Li<sub>2</sub>MgGeTe<sub>4</sub> (I-42m), temperature: 300 / ML-r²SCAN / mean lattice thermal conductivity with one isotope of each element at 300 K by the Boltzmann equation in r2SCAN 4.3 W/(m K)
non-crystalline Al<sub>0.71</sub>Hf<sub>0.29</sub>O<sub>0.875</sub>N<sub>0.514</sub> / ML-r²SCAN with HSE06's shift (remark: a learned potential made the glass; this method failed a lab check) / estimated Tauc gap 4.15 eV
LiReO<sub>2</sub>F<sub>4</sub> in bilayer form / ML-r²SCAN+rVV10 (remark: this method failed a lab check) / work of separation 0.296 J/m²
non-crystalline Ca<sub>0.55</sub>Si<sub>0.45</sub>O<sub>1.091</sub>N<sub>0.239</sub> / ML-r²SCAN (remark: a learned potential made the glass) / static dielectric constant 10.7
Nb-doped hcp-Co at 700 K / ML-r²SCAN / free energy of segregation to grain boundaries -0.49 eV
non-crystalline Ga<sub>18</sub>Sn<sub>19</sub>S<sub>49</sub>Se<sub>14</sub> / ML-r²SCAN+rVV10 (remark: a learned potential made the glass) / density 4.08 g/cm³
Y<sub>4</sub>GeTe<sub>2</sub>S (P2/m) / ML-r²SCAN+rVV10 / plasma frequency 3.48 eV
SrCuSn (Pm-3m) / ML-r²SCAN / resistivity at 300 K 22.1 μΩ cm
Au<sub>3</sub>Sn<sub>5</sub>Sb (P2/m) / ML-r²SCAN / estimated band gap 0.00 eV
YZr<sub>2</sub>Pt<sub>2</sub>AuSb<sub>4</sub> (I-42d) / ML-HSE06 / estimated band gap 1.02 eV
BaCoTaO5 (C2/c) / ML-r²SCAN+U / hole mass 4.5 m_e
Ag<sub>3</sub>SbSe<sub>2</sub>S<sub>2</sub> (C2) / ML-r²SCAN+rVV10 / static permittivity 12.6
Be<sub>2</sub>InNbO<sub>6</sub> (210) (Fm-3m), from the bulk band edges / ML-r²SCAN / ionization potential 7.27 eV
Ta3CCu (Pnma) / ML-r²SCAN+rVV10 / shear modulus 117 GPa
non-crystalline B<sub>33</sub>Ga<sub>20</sub>Te<sub>47</sub> / ML-r²SCAN with HSE06's shift (remark: a learned potential made the glass; this method failed a lab check) / estimated Tauc gap 1.22 eV
C<sub>3</sub>H<sub>8</sub>BrPO<sub>2</sub> (P1) / ML-HSE06 / estimated band gap 6.28 eV